Surrogate-model predictions

Crystal & Theory & Remark & W$_{sep}$ [J m⁻²] \\
\hline
Ni(111) on Ti-terminated Ti$_{2}$SC(0001) & ML-r2SCAN+rVV10 & this method has passed no lab check, and failed one on pairs that react & 5.15 \\
CdTe(100)/AgInO$_{2}$(01-12) & ML-r2SCAN+rVV10 & - & 0.69 \\
HoTl(111)/VH$_{2}$(111) & ML-r2SCAN+rVV10 & - & 1.93 \\
Hf$_{2}$S(10-10)/BaMoO$_{3}$(111) & ML-r2SCAN+rVV10 & - & 2.14 \\